Estimates for ideal, clean interfaces

[surrogate r²SCAN+rVV10] TiN(001) on PbO(001) (litharge structure) (remark: this method failed a lab check: a work of adhesion's change between two substrates): interface separation energy = 0.5 J m-2
[surrogate r²SCAN+rVV10] indium monotelluride (100) on RbLaS2 (10-14) (remark: this method failed a lab check: work of separation): work of separation per unit area = 0.6 J m-2
[surrogate r²SCAN+rVV10] P-6m2 MoP(10-10) on C2/m Nb6C5(110): work of separation per unit area = 2.8 J m-2
[surrogate r²SCAN+rVV10] ruthenium (0001) on cesium hexachloroplumbate(IV) (100) (remark: this method failed a lab check: work of separation): work of separation per unit area = 0.5 J m-2
[surrogate r²SCAN+rVV10] Mn2Au (001) on cubic lanthanum aluminate (100) (remark: this method failed a lab check: work of separation): work of separation per unit area = 1.8 J m-2
[surrogate r²SCAN+rVV10] Pm-3n Mo3Ge(100) on Pnma ThS2(011) (remark: this method failed a lab check: work of separation): work of separation per unit area = 2 J m-2
[surrogate r²SCAN+rVV10] tantalum dioxide (101) on hexagonal cobalt (0001): work of separation per unit area = 2.8 J m-2
[surrogate r²SCAN+rVV10] Rb2Se3 (110) on sodium lutetium sulfide (10-14): work of separation per unit area = 0.4 J m-2
[surrogate r²SCAN+rVV10] rubidium selenide (111) on aluminum fluoride (0001): work of separation per unit area = 0.8 J m-2
[surrogate r²SCAN+rVV10] potassium fluoride (100) on magnesium germanium arsenide (001): work of separation per unit area = 0.2 J m-2
[surrogate r²SCAN+rVV10] Co2FeSi (100) on monoclinic alumina (100) (remark: this method failed a lab check: work of separation): work of separation per unit area = 1.1 J m-2
[surrogate r²SCAN+rVV10] scandium (0001) on an Al2SiO5 (001) (andalusite type) substrate (remark: this method failed a lab check: a work of adhesion's change between two substrates): interface separation energy = 2.3 J m-2
[surrogate r²SCAN+rVV10] ruthenium dioxide (100) on indium antimonide (100) (remark: this method failed a lab check: work of separation): work of separation per unit area = 1.3 J m-2
[surrogate r²SCAN+rVV10] bismuth orthosilicate (110) on cubic strontium zirconate (110): work of separation per unit area = 1.2 J m-2
[surrogate r²SCAN+rVV10] HfSiS (001) on zirconium dodecaboride (100): work of separation per unit area = 0.8 J m-2
[surrogate r²SCAN+rVV10] ScPt (110) on CaMg2Sb2 (0001) (remark: this method failed a lab check: work of separation): work of separation per unit area = 1.4 J m-2
[surrogate r²SCAN+rVV10] silicon ditelluride (0001) on magnesium telluride (10-10) (remark: this method failed a lab check: work of separation): work of separation per unit area = 0.3 J m-2
[surrogate r²SCAN+rVV10] cobalt monosilicide (110) on pentatantalum trisilicide (101): work of separation per unit area = 3.9 J m-2
[surrogate r²SCAN+rVV10] tungsten disilicide (110) on iron (111): work of separation per unit area = 4.2 J m-2
[surrogate r²SCAN+rVV10] I41/amd Mo2N(001) on Fm-3m TaC(100): work of separation per unit area = 4.6 J m-2
[surrogate r²SCAN+rVV10] I-43d Y2C3(110) on P213 RuGe(110) (remark: this method failed a lab check: work of separation): work of separation per unit area = 2.6 J m-2
[surrogate r²SCAN+rVV10] iron (110) on hexagonal niobium nitride (10-10): work of separation per unit area = 3.3 J m-2
[surrogate r²SCAN+rVV10] rubidium iodate (11-20) on strontium sulfide (100): work of separation per unit area = 0.5 J m-2
[surrogate r²SCAN+rVV10] LuRh2 (111) on SrPd5 (0001): work of separation per unit area = 4.7 J m-2
[surrogate r²SCAN+rVV10] NbPd3 (001) on Sc3InN (100): work of separation per unit area = 3.6 J m-2
[surrogate r²SCAN+rVV10] K2Pt (111) on lanthanum disilicate (001): work of separation per unit area = 1.1 J m-2
[surrogate r²SCAN+rVV10] molybdenum (100) on barium hydride (011) (remark: this method failed a lab check: work of separation): work of separation per unit area = 1.7 J m-2
[surrogate r²SCAN+rVV10] Ti3InN (100) on rubidium auride (100) (remark: this method failed a lab check: work of separation): work of separation per unit area = 1.4 J m-2
[surrogate r²SCAN+rVV10] antimony (0001) on Ti2AlN (0001): work of separation per unit area = 2.5 J m-2
[surrogate r²SCAN+rVV10] barium bromide (101) on niobium pentoxide (001): work of separation per unit area = 0.6 J m-2
[surrogate r²SCAN+rVV10] Co2FeAl (110) on lithium zinc nitride (110) (remark: this method failed a lab check: work of separation): work of separation per unit area = 2.2 J m-2
[surrogate r²SCAN+rVV10] P-31c Ti3O(10-11) on I4/mmm Sr2ZnN2(110) (remark: this method failed a lab check: work of separation): work of separation per unit area = 2.5 J m-2